Machine-learning estimates, not calculations

ML-estimated HSE06 gives K on Zn's site next to Ti on Ga's site in InGaZnO4 in P2/m (an ordered alloy) (remark: shallow levels aren't counted) a (1+/0) defect level above the top of the valence band of 0.42 eV.